## K(110) on LaScO3(001) (orthorhombic perovskite structure)
ML-r²SCAN+rVV10 with HSE06 band edges results
barrier height ΦBn: 1.51 eV

## Bi(0001) on LiGaO2(010)
ML-r²SCAN+rVV10 with HSE06 band edges results
barrier height ΦBn: 1.72 eV

## Na(110) on LiGaO2(010)
ML-r²SCAN+rVV10 with HSE06 band edges results
barrier height ΦBn: 0.81 eV

## Cr(110) on Ca-terminated CaSnO3(010)
ML-r²SCAN+rVV10 with HSE06 band edges results
barrier height ΦBn: 0.13 eV

## Ga(010) on InTaO4(010)
ML-r²SCAN+rVV10 with HSE06 band edges results
barrier height ΦBn: 1.50 eV

## RuAl(110) on BaO(001)
ML-r²SCAN+rVV10 with HSE06 band edges results
barrier height ΦBn: 1.17 eV

## CuZn(110) on ZrSiO4(100) (zircon structure)
ML-r²SCAN+rVV10 with HSE06 band edges results
barrier height ΦBn: 1.91 eV

## Ru(0001) on CeO2(110)
ML-r²SCAN+rVV10 with HSE06 band edges results
barrier height ΦBn: 0.83 eV

## Pb(001) on PbO(001)
ML-r²SCAN+rVV10 with HSE06 band edges results
barrier height ΦBn: 0.95 eV

## TiN(001) on CaMoO4(112)
ML-r²SCAN+rVV10 with HSE06 band edges results
barrier height ΦBn: 0.34 eV

## Rh(001) on Al-terminated LiAlO2(101)
ML-r²SCAN+rVV10 with HSE06 band edges results
barrier height ΦBn: 3.53 eV

## Ta(110) on PbF2(111)
ML-r²SCAN+rVV10 with HSE06 band edges results
barrier height ΦBn: 2.26 eV

## TiAl(101) on baddeleyite-structured HfO2(001)
ML-r²SCAN+rVV10 with HSE06 band edges results
barrier height ΦBn: 1.30 eV

## Hf(0001) on α-cristobalite-structured SiO2(111)
ML-r²SCAN+rVV10 with HSE06 band edges results
barrier height ΦBn: 3.68 eV

## Rh(111) on C(001) (diamond structure)
ML-r²SCAN+rVV10 with HSE06 band edges results
barrier height ΦBn: 4.51 eV

## Ni(001) on CaTiO3(100)
ML-r²SCAN+rVV10 with HSE06 band edges results
barrier height ΦBn: 0.25 eV

## Mo(110) on AlN(11−20)
ML-r²SCAN+rVV10 with HSE06 band edges results
barrier height ΦBn: 2.68 eV

## Cu(111) on Sc2O3(110)
ML-r²SCAN+rVV10 with HSE06 band edges results
barrier height ΦBn: 2.40 eV

## Au(111) on Li2O(111)
ML-r²SCAN+rVV10 with HSE06 band edges results
barrier height ΦBn: 5.43 eV

## Cu3Au(111) on LiYF4(112)
ML-r²SCAN+rVV10 with HSE06 band edges results
barrier height ΦBn: 4.36 eV

## Ti(0001) on rutile-structured TiO2(110)
ML-r²SCAN+rVV10 with HSE06 band edges results
barrier height ΦBn: 0.26 eV

## TiN(001) on ZrO2(110) (polar orthorhombic hafnia structure)
ML-r²SCAN+rVV10 with HSE06 band edges results
barrier height ΦBn: 1.53 eV

## Sb(0001) on LaPO4(001) (monazite structure)
ML-r²SCAN+rVV10 with HSE06 band edges results
barrier height ΦBn: 3.46 eV

## Al3Sc(111) on CaO(110)
ML-r²SCAN+rVV10 with HSE06 band edges results
barrier height ΦBn: 1.38 eV